I in Ru at 600 K by ML-DFT (r2SCAN) => Gibbs free energy of grain boundary segregation -1.44 eV
Li in Al at 900 K by ML-DFT (r2SCAN) => Gibbs free energy of grain boundary segregation -0.20 eV